Estimates, from a fitted model

# ML-estimated energy gap [eV]
LuP3N6: 4.23
LiGa$_{0.85}$In$_{0.15}$Te$_2$: 1.95
Cs$_2$Al$_3$CuSe$_6$: 2.69
Rb$_3$TaSe$_4$: 2.68
Dy2TeS2: 2.22
Cd$_{0.8}$Sn$_{0.2}$Se: 1.46
RuSi$_{0.4}$Ge$_{0.6}$: 0.20
InZr$_{0.8}$V$_{3.2}$Se$_8$: 0.19